Estimated by a model fitted to DFT

Crystal  Case  Functional  Equilibrium binding energy at the conduction band's bottom [eV]
A-type La2O3  complex of Ba substituting for La and C replacing an O atom  ML-predicted HSE06  -0.51